Every entry in this file is a machine-learned estimate of what the listed functional would return, not a calculated or measured result. Some random noise has been added.

According to ML-predicted HSE06, the E_bind for neutral pair from neutral constituents (positive means attraction) for a defect pair of a substitutional Zr impurity at the Ti site and the Mo interstitial in rutile (titania) equals about 0.6 eV.
Applied to the complex formed by an As vacancy and a Fe interstitial (V_As–Fe_i) in zinc-blende gallium monoarsenide, ML-predicted HSE06 gives the binding energy Eb (neutral pair from neutral constituents, isolated defects minus complex) as about 2.2 eV.
The binding energy (positive if they attract) (between neutral defects) for the complex formed by an In monovacancy and Zr in an interstitial position in zinc-blende indium phosphide (F-43m, No. 216), according to ML-predicted HSE06, is about 4.82 eV.
In the ML-predicted HSE06 description of the (P$_\text{Al}$–Fe$_\text{i}$) defect complex in AlAs, the pairing energy (positive if bound) for neutral defects is about 1.5 eV.
For reference, the ML-predicted HSE06 complex binding energy for neutral defects (positive if bound) for the complex formed by a Zr interstitial defect and a F substitutional on O in C-type yttrium oxide is about -0.2 eV.
Based on ML-predicted HSE06, the binding energy Eb for neutral defects (energy released on pairing) for the Sc-Pd pair (Sc_Zn–Pd_i) in B4 zinc oxide is estimated at 1.2 eV.
Turning to a tungsten–carbon defect pair (W<sub>i</sub>–C<sub>O</sub>) in sinoite (disilicon dinitride oxide), the ML-predicted HSE06 binding energy of the complex (neutral pair from neutral constituents, positive = bound) amounts to 6.1 eV.
With ML-predicted HSE06, the association energy (positive if bound) for neutral pair from neutral constituents for the Sb–Ge complex (SbAl–GeLa) in rhombohedral LaAlO3 is 1.94 eV.
The entry for a vacancy of Si next to Fe on N's site in Si2N2O (Cmc21) records the ML-predicted HSE06 binding energy Eb (positive means attraction) for neutral pair from neutral constituents as about 7.5 eV.
Estimated binding energy for neutral defects (energy cost of separating the pair) for a defect pair of O-site Te and O-site N (Te_O–N_O) in monoclinic Ga₂O₃ (ML-predicted HSE06): 0.16 eV.
Note that the ML-predicted HSE06 pair binding energy (positive = bound) for neutral defects for a Bi–Si defect pair (Bi(W)–Si(S)) in 2H-tungsten disulfide is 1.3 eV.
